These calculated values have been blurred a little, so none is exact.

The short answer is that the approximate r²SCAN acceptor ionization energy (-1/0) for substitutional carbon on the aluminum site next to substitutional carbon on the oxygen site (CAl–CO) in sapphire (Al<sub>2</sub>O<sub>3</sub>) (remark: a level of C_Al–C_O may be missing) is about 2.62 eV.
For reference, the approximate r²SCAN (-2/-1) CTL above the VBM for a vacant boron site next to a hydrogen interstitial defect (Va<sub>B</sub>–H<sub>i</sub>) in cubic BAs (F-43m) is 1.1 eV.
The entry for P63/mmc WSe2(0001) on P2/c YTaO4(001) records the approximate r2SCAN+rVV10 with HSE06 band edges valence band offset E<sub>v</sub>(WSe<sub>2</sub>) − E<sub>v</sub>(YTaO<sub>4</sub>) as about 3.94 eV.
Question: For the Si<sub>0.5</sub>Ge<sub>0.5</sub>/Si(111) heterostructure with an interfacial Ge or Si atom replaced by Al (1.95×10¹⁴ per cm²) (remark: the alloy is an ordered stand-in), what is the ΔE<sub>seg</sub> (Si<sub>0.5</sub>Ge<sub>0.5</sub> bulk → interface) in approximate HSE06? Answer: 0.1 eV.
As for Be on Ga's site next to interstitial Li in wurtzite GaN (P63mc), the pair binding energy (neutral pair from neutral constituents, energy cost of separating the pair) with approximate HSE06 comes out at 3.34 eV.
The approximate HSE06 result for the barrier to migration in the [0 1 0] direction of N<sub>i</sub> diffusion in ordered crystalline InGaZnO<sub>4</sub> (3+ charge state) is about 1.42 eV.
The value we adopt for the approximate r2SCAN+rVV10 with HSE06 band edges valence band offset E<sub>v</sub>(PbI<sub>2</sub>) − E<sub>v</sub>(SnSe<sub>2</sub>) of monolayer SnSe<sub>2</sub> stacked on monolayer PbI<sub>2</sub> (remark: this method failed a lab check: barrier for holes) is -0.28 eV.
For the E(interstitial in Si interior) − E(main interface site) of Cl in an interfacial interstitial site of the Si-on-Si<sub>0.75</sub>Ge<sub>0.25</sub>(001) heterostructure (1.66×10¹⁴ per cm²) (remark: the alloy is an ordered stand-in), approximate r²SCAN yields about 0.0 eV.
The approximate HSE06 number for the metastable (-1/0) CTL below the CBM of F on O's site next to Mg on Hf's site in HfZrO4 (Pc, an ordered alloy) is about 4.71 eV.
If you need the energy to move the impurity from the main interface site to the Ga site in the fourth atomic layer of GaSb for Al substituting for Ga at the InAs/GaSb(001) heterointerface (1.33×10¹⁴ per cm²), approximate HSE06 gives about 0.00 eV.
Estimated acceptor ionization energy (-1/0) for substitutional beryllium on the silicon site next to substitutional beryllium on the silicon site (BeSi–BeSi) in 4H-SiC (P6<sub>3</sub>mc) (remark: Be_Si–Be_Si(0) may not be converged; Be_Si–Be_Si can rearrange into a lower defect) (approximate r²SCAN): about 0.06 eV.
